# Estimates from a network trained on simulations

Rb4Hf5N12 (R-3)
functional: ML-r2SCAN+rVV10
estimated band gap: 1.25 eV